Estimated by a model fitted to DFT

We ran ML-predicted hybrid DFT (HSE06) on the Zn_Al-Ta_Al complex in α-Al₂O₃ and found that its binding energy E_b for Ta_Al⁺¹ + Zn_Al⁻¹ → (Ta_Al–Zn_Al)⁰ (> 0 is attractive) is 0.67 eV.
When the Cᵢ-Pt_Si complex in 4H-CSi (space group P6₃mc) is calculated with estimated hybrid DFT (HSE06), the binding energy E_b for neutral defects (> 0 is attractive) is 2.76 eV.
When Hf on Ga's site next to In on Ga's site in wurtzite GaN (space group P63mc) is calculated with ML-predicted hybrid DFT (HSE06), the binding energy E_b for Hf_Ga⁺¹ + In_Ga⁰ → (Hf_Ga–In_Ga)⁺¹ (> 0 is attractive) is 0.02 eV.
We ran ML-hybrid DFT (HSE06) on the Ti_Zr-Nb_Zr complex in monoclinic O₂Zr (remark: shallow levels aren't counted) and found that its (+2/+1) defect level above the top of the valence band is 0.23 eV.